Surrogate-model predictions

## cubic LaB$_{6}$(111)/hexagonal Ti$_{2}$InN(0001) junction
ML-estimated r²SCAN+rVV10 results
work of separation: 3.75 J/m^2

## ζ-Fe2N-type V$_{2}$C(110)/hexagonal V$_{2}$AlC(0001) junction
ML-estimated r²SCAN+rVV10 results
work of separation: 4.89 J/m^2

## L12 TmIn$_{3}$(110)/cubic Laves phase MgCu$_{2}$(100) junction
ML-estimated r²SCAN+rVV10 results
work of separation: 2.17 J/m^2

## tetragonal NbAs(001)/cubic K$_{2}$SnCl$_{6}$(110) junction
ML-estimated r²SCAN+rVV10 results
remark: this method failed a lab check: work of separation
work of separation: 1.92 J/m^2

## Im-3m K(110) on C2/m Nb2Se(100)
ML-estimated r²SCAN+rVV10 results
work of separation: 0.68 J/m^2

## cubic LuS(100)/tetragonal CuInS$_{2}$(110) junction
ML-estimated r²SCAN+rVV10 results
remark: this method failed a lab check: work of separation
work of separation: 1.36 J/m^2

## tetragonal TiH$_{2}$(101)/L12 NbRh$_{3}$(100) junction
ML-estimated r²SCAN+rVV10 results
work of separation: 3.92 J/m^2

## I4/mmm TiAl3(101) on R-3m Bi(0001)
ML-estimated r²SCAN+rVV10 results
work of separation: 1.35 J/m^2

## Au(001) on Na2O(110) (antifluorite structure)
ML-estimated r²SCAN+rVV10 results
remark: this method failed a lab check: a work of adhesion's change between two substrates
work of separation: 1.12 J/m^2

## fcc Cu(100)/tetragonal Mo$_{5}$Ge$_{3}$(100) junction
ML-estimated r²SCAN+rVV10 results
work of separation: 2.56 J/m^2

## rhombohedral RbLaO$_{2}$(10-14)/kesterite-type Cu$_{2}$ZnSnS$_{4}$(001) junction
ML-estimated r²SCAN+rVV10 results
work of separation: 1.15 J/m^2

## β-Li$_{3}$Sb(110)/rhombohedral RbLaSe$_{2}$(10-14) junction
ML-estimated r²SCAN+rVV10 results
work of separation: 0.74 J/m^2

## Pmmn Cu3Al(001) on Fm-3m Cu(111)
ML-estimated r²SCAN+rVV10 results
work of separation: 3.34 J/m^2

## cubic Nb$_{3}$Pt(110)/pyrochlore Gd$_{2}$Sn$_{2}$O$_{7}$(110) junction
ML-estimated r²SCAN+rVV10 results
remark: this method failed a lab check: work of separation
work of separation: 2.62 J/m^2

## cubic LaSn$_{3}$(110)/B1 NdS(100) junction
ML-estimated r²SCAN+rVV10 results
work of separation: 1.05 J/m^2

## orthorhombic Y$_{3}$Ge$_{4}$(001)/tetragonal SnO$_{2}$(100) junction
ML-estimated r²SCAN+rVV10 results
remark: this method failed a lab check: work of separation
work of separation: 2.25 J/m^2

## cubic CoAl(110)/orthorhombic LaYO$_{3}$(001) junction
ML-estimated r²SCAN+rVV10 results
remark: this method failed a lab check: work of separation
work of separation: 1.53 J/m^2

## cubic HfW$_{2}$(100)/tetragonal Ba$_{2}$PbO$_{4}$(001) junction
ML-estimated r²SCAN+rVV10 results
remark: this method failed a lab check: work of separation
work of separation: 2.16 J/m^2

## α-NdB$_{3}$O$_{6}$(10-1)/orthorhombic CsPbBr$_{3}$(010) junction
ML-estimated r²SCAN+rVV10 results
work of separation: 0.54 J/m^2

## cubic PbS(100)/cubic CsBr(110) junction
ML-estimated r²SCAN+rVV10 results
work of separation: 0.34 J/m^2

## Pd(001)/Ta-terminated Ta$_{2}$N(0001) interface
ML-estimated r²SCAN+rVV10 results
remark: this method has passed no lab check, and failed one on pairs that react
work of separation: 5.96 J/m^2

## rutile-type RuO$_{2}$(110)/CrB-type NiB(110) junction
ML-estimated r²SCAN+rVV10 results
work of separation: 2.12 J/m^2

## Im-3m Ta(110) on I-42d SiO2(001)
ML-estimated r²SCAN+rVV10 results
remark: this method failed a lab check: work of separation
work of separation: 2.76 J/m^2

## full-Heusler Co$_{2}$MnGe(100)/cubic ZrIr$_{3}$(111) junction
ML-estimated r²SCAN+rVV10 results
work of separation: 4.86 J/m^2